A fitted model's guesses.

When P-3m1 CaCd2P2(10-11) on Ama2 Sr2SnS4(100) is calculated with ML-r2SCAN+rVV10 with HSE06 band edges, the ΔE_v (CaCd2P2 relative to Sr2SnS4) is 2.13 eV.